Estimates, from a fitted model

Columns: ML-estimated C_44 [GPa]; ML-estimated modulus of elasticity [GPa]
BaLaFeNiO$_5$ | 65, 155
Ti$_{0.4}$Ni$_{1.6}$ | 98, 231
Zn$_{0.74}$Fe$_{0.18}$Co$_{0.004}$Mg$_{0.076}$Al$_2$O$_4$ | 142, 265
Ga$_2$H$_4$C$_3$O$_4$ | 9.0, 29.2
Ti$_{0.9}$V$_{0.1}$ | 47.4, 101
cobalt sesquioxide | 132, 295
Cu$_{0.95}$Au$_{0.05}$ | 74, 132
MnGe$_2$ | 46.5, 151
Rb2LiEuCl6 | 9.7, 26.7
CsSn3 | 10.4, 22.8
CsKBr$_2$ | 4.49, 18.0
Y$_{0.08}$Tm$_{0.92}$ | 29.8, 69
NiF$_{1.92}$H$_{0.08}$ | 43.2, 112
TlAs4F13 | 10.1, 22.0
In$_{0.9}$Al$_{0.1}$As | 39.4, 73
Ce(WO$_4$)$_2$ | 28.0, 85